Estimates, from a fitted model

For each compound: ML-estimated energy gap [eV]; ML-estimated characteristic Debye temperature [K]; ML-estimated melting temperature [K]
K1.6Na0.4ReH9 | 5.5 276 610
GaInCs2Te4 | 1.8 125 1000
Li0.8Cu0.2I | 4.6 151 700
LaGa0.3In2.7S6 | 1.7 268 1300
NbBaS2 | 0.71 278 1900
Cs2Se | 3.3 114 920
K2.92Cl0.08N | 1.0 172 680
LuKCs2I6 | 4.1 105 980